Learned estimates of DFT results (not simulated directly).

Calculations on the (01-12) surface of ScNbFeAl3 (R-3m) with ML-r2SCAN yield an E_surf of 1.8 J m-2.

With ML-r²SCAN with HSE06 band edges, we obtain for the point defect V_{S} in Ag1 Cs1 Mg1 S2 (#67) (remark: further charges may be stable) a transition level ε(+1/0) measured from the VBM of 1.0 eV.

Calculations on hafnium zirconate (HfZrO4) (#109) with ML-PBE0 yield an ion-clamped dielectric constant of 4.2.

With ML-r2SCAN, we obtain for Mn2Pt3Cu3 (Pmmm) an elastic shear modulus of 76 GPa.

Calculations on Ni3FeO4 (P21/m) with ML-r²SCAN+U yield a m_h of 7 m_e.

Calculations on Ba4CoRe2O12 (R-3m) with ML-r²SCAN+U+rVV10 yield an E_f of -2.6 eV per atom.

Calculations on Ia-3 Sc2O3(100) on F-43m GaAs(110) with ML-r²SCAN+rVV10 with HSE06 band edges yield a valence band offset ΔE_v (positive if lower in GaAs) of -3.2 eV.

With an ML model of the study of a defect (r²SCAN+rVV10, against HSE06's band edges), we obtain for the point defect Rh_{Sn} in tritin tetraoxide (Sn3O4) (#14) (remark: further charges may be stable) a ΔH_f of the defect at E_F = E_VBM + E_g/2 in its most favorable growth limit of 2.0 eV.

Calculations on AuSn4 (001) [Ccce] on top of Bi2S3 (100) [Pnma] with ML-r²SCAN+rVV10 (remark: this method failed a lab check) yield a work of separation of 0.4 J m-2.

With ML-GW (G0W0 from r²SCAN), we obtain for B2SeS (P3m1) an estimated energy gap of 3.1 eV.

With ML-r2SCAN, we obtain for the Ni host with Ru solute at T = 650 K a GB segregation free energy of -0.2 eV.

With ML-HSE06, we obtain for Ca2 F6 Zn1 (#139) an estimated energy gap of 7.4 eV.

With ML-r²SCAN+rVV10, we obtain for Ac3 Ge1 Na1 Te3 (#214) an electron effective mass of 0.4 m_e.

Calculations on La1 Nb1 O5 Sr1 (#1) with ML-r2SCAN yield an E_f of -3.4 eV per atom.

Calculations on the SnF4 (001) [I4/mmm]/MgO (100) [Fm-3m] interface with ML-r²SCAN+rVV10 with HSE06 band edges yield a valence band offset ΔE_v (positive if lower in MgO) of -4.6 eV.

Calculations on Ag1 Ba3 O6 Sb1 (#167) with ML-r²SCAN, quasi-harmonic to first order yield a mean linear thermal expansion coefficient at room temperature from r2SCAN of 13 ppm/K.

Calculations on Ga2 Pb1 S4 (#66) with ML-HSE06 yield an estimated energy gap of 3.2 eV.

Calculations on Bi1 Ca2 Nb1 O6 (#36) with ML-r2SCAN (remark: without LO-TO splitting) yield a highest-frequency Γ mode without LO–TO splitting of 867 1/cm.

Calculations on Cl2 I1 K1 O2 (#29) with ML-r2SCAN yield a bulk elastic modulus of 13 GPa.

With ML-HSE06, we obtain for Ba2MnAl6O12 (R-3) an ion-clamped dielectric constant of 3.0.

Calculations on Ca2 N7 Sr2 Ti2 V2 (#156) with ML-r2SCAN yield an electron-phonon resistivity at 300 K of 72 μΩ-cm.

Calculations on hafnium-cobalt-boron metallic glass (38 at.% Hf, 30 at.% Co and 32 at.% B) with ML-r2SCAN (remark: a learned potential made the glass) yield a density (d) of 11.5 g/cm^3.

Calculations on a KNbO3/BiScO3 heterostructure, (001) orientation, at the in-plane lattice constant of BaSnO3 with an ML model of a dielectric-dependent hybrid with spin–orbit coupling (remark: this method failed a lab check) yield a conduction band offset ΔE_c (positive if lower in KNbO3) of 1.1 eV.

Calculations on a film of PaIr3 (100) [Pm-3m] on GdScO3 (100) [Pnma] with ML-r²SCAN+rVV10 with HSE06 band edges (remark: this method failed a lab check; 4f levels left out) yield a Schottky barrier height for electrons of 2.7 eV.